{"formula": "Bi2 Pb5 S8", "sg": "P-3m1", "xc": "ML-r2SCAN and r2SCAN+rVV10", "εs": 109}
{"formula": "N4 Ti1 Zr2(111)", "sg": "Fd-3m", "xc": "ML-DFT-r2SCAN", "ionization potential [eV]": 3.5}
{"formula": "barytocalcite barium calcium carbonate", "case": "H incorporated on the O sublattice, at the chemical potential limit most favorable to the defect", "xc": "ML-r2SCAN with HSE06 band edges", "remark": "further charges may be stable", "formation energy (EF = Eg/2) [eV]": 2.3}
{"formula": "Ca4 Nb2 O9", "sg": "P-3c1", "case": "O vacancy, at the chemical potential limit most favorable to the defect", "xc": "ML-r2SCAN with HSE06 band edges", "remark": "further charges may be stable", "formation energy (EF = Eg/2) [eV]": 0.1}
{"formula": "Pb2MnO2(SeO3)2Cl", "sg": "P21", "case": "Pb on Mn's site", "xc": "ML-r2SCAN with HSE06 band edges", "remark": "further charges may be stable", "(0/1-) CTL above the VBM [eV]": 2.4}
{"formula": "ordered Na₀.₂Rb₀.₈I", "sg": "C2/m", "xc": "ML-DFT-HSE06", "estimated VBM–CBM gap [eV]": 4.8}
{"formula": "As2SeS2", "sg": "P21/c", "case": "O on As's site", "xc": "ML-DFT-HSE06", "remark": "further charges may be stable", "(1+/0) CTL above the VBM [eV]": 0.7}
{"formula": "Mn2P2O7", "sg": "C2/m", "case": "(310) surface, from the bulk band edges", "xc": "ML-DFT-HSE06", "ionization potential [eV]": 7.5}
{"formula": "Al4 Rh5 Zr1", "sg": "P4/mmm", "xc": "ML-DFT-r2SCAN", "bulk elastic modulus [GPa]": 205}
{"formula": "amorphous Ga16S62Se22", "xc": "ML-DFT-r2SCAN", "remark": "a learned potential made the glass", "zero-frequency dielectric constant": 8}
{"formula": "GaN(0001)/TiRe interface", "xc": "ML-DFT-r2SCAN", "interfacial energy [J m-2]": 1.2}
{"formula": "Ge₀.₆₂As₀.₀₇S₀.₃₁ glass", "xc": "ML-r2SCAN+rVV10", "remark": "a learned potential made the glass", "formation energy relative to the pure elements [eV per atom]": 0.0}
{"formula": "CrNb on a HfSiO₄ substrate", "xc": "ML-DFT-r2SCAN", "remark": "a learned potential made the glass", "unrelaxed work of separation [J m-2]": 2.0}
{"formula": "amorphous In61Sn21Zn18 oxide", "xc": "ML-DFT-r2SCAN", "remark": "a learned potential made the glass", "zero-frequency dielectric constant": 16}
{"formula": "As4 Ga4 Hg1 Se1(01-12)", "sg": "R3", "xc": "ML-r2SCAN+rVV10", "ionization potential [eV]": 5.4}
{"formula": "As1 Be1 K1", "sg": "P6₃/mmc", "xc": "ML-r2SCAN+rVV10", "shear modulus G [GPa]": 34}
{"formula": "Na(110) on top of ZrC(001)", "xc": "ML-r2SCAN+rVV10", "remark": "this method failed a lab check", "separation work [J m-2]": 0.9}
{"formula": "Sb₀.₀₅Te₀.₁₁Se₀.₈₄ glass", "xc": "ML-r2SCAN+rVV10", "remark": "a learned potential made the glass", "material density [g/cc]": 4.6}
{"formula": "F5 Li2 Mn1", "sg": "C2/c", "xc": "ML-r2SCAN+U", "bulk elastic modulus [GPa]": 54}
{"formula": "Zn3CrN4", "sg": "Pmn21", "xc": "ML-DFT-r2SCAN", "electron band mass [m_0]": 1.9}
{"formula": "Mg1 Pb2 S6 W1(210)", "sg": "Fm-3m", "case": "from the bulk band edges", "xc": "ML-DFT-r2SCAN", "ionization potential [eV]": 5.8}
{"formula": "Cu2 S2 Se1 Si1", "sg": "Imm2", "case": "P incorporated on the Si sublattice", "xc": "ML-DD-RSH-CAM", "remark": "further charges may be stable", "(1+/0) CTL above the VBM [eV]": 0.7}
{"formula": "MnCoO", "sg": "Pnma", "case": "(210) surface", "xc": "ML-DFT-r2SCAN", "work function [eV]": 4.0}
{"formula": "Gd7 O24 Sc8 Th1", "sg": "Pm", "xc": "ML-DFT-r2SCAN", "bulk elastic modulus [GPa]": 171}
{"formula": "B1 Li1 Mg1 N2", "sg": "I-4m2", "xc": "ML-DD-RSH-CAM", "estimated VBM–CBM gap [eV]": 5.3}
{"formula": "LaBiS2", "sg": "C2/c", "xc": "ML-r2SCAN+rVV10", "remark": "without LO-TO splitting", "highest Γ-point phonon frequency [1/cm]": 282}
{"formula": "CaF₂(110) [Fm-3m] on top of ZrSe₂(0001) [P-3m1]", "xc": "ML-r2SCAN+rVV10", "remark": "this method failed a lab check", "ideal work of separation (W_sep) [J m-2]": 0.3}
{"formula": "Ga3 In1 Sr1", "sg": "Cmcm", "xc": "ML-DFT-r2SCAN", "estimated VBM–CBM gap [eV]": 0.0}
{"formula": "antiperovskite Fe₃GaC", "case": "Fe and Ga on each other's sites, charge: 0", "xc": "ML-DFT-r2SCAN", "formation energy of a close antisite pair [eV]": 2.2}
{"formula": "Ge/Si0.40625Ge0.59375 on Si0.75Ge0.25(110)", "xc": "ML-HSE06 with spin–orbit coupling", "remark": "this method failed a lab check", "CBM of Si₀.₄₀₆₂₅Ge₀.₅₉₃₇₅ relative to Ge [eV]": -0.1}
{"formula": "Ca1 Se3 Sn1", "sg": "R-3", "xc": "ML-r2SCAN, quasi-harmonic to first order", "average linear CTE at 300 K (r2SCAN) [×10⁻⁶ K⁻¹]": 11}
{"formula": "Ag1 Ba1 In2 Pd2", "sg": "P-3m1", "xc": "ML-DFT-r2SCAN", "estimated VBM–CBM gap [eV]": 0.0}